Values estimated by a neural network (not simulated directly)

- Sc4HfPt5 (P4/mmm): ML-r2SCAN meta-GGA Drude plasma frequency 6.4 eV